Predictions of a model fitted to DFT for known or invented materials.

| Compound | Symmetry | System | Method | Remark | Result |
|---|---|---|---|---|---|
| CsAgAlF6 | Pnma | - | ML-r2SCAN meta-GGA | - | hole mass 9.0 m_e |
| KGaCr2O8 | C2/m | interstitial O | ML-r²SCAN with HSE06 band edges | further charges may be stable | (0/−) thermodynamic transition level above the valence band edge 3.09 eV |
| amorphous SiO2/HfO2 with an oxide layer of 75% Tc and 25% Te | - | - | ML-r2SCAN meta-GGA | a learned potential made the glass; this method failed a lab check; the HfO2 is largely crystalline | Vth change -0.336 V |
| Mn6Ag3Sn3Rh20C6 | P4/mbm | - | ML-r2SCAN meta-GGA | - | formation energy per atom -0.21 eV atom⁻¹ |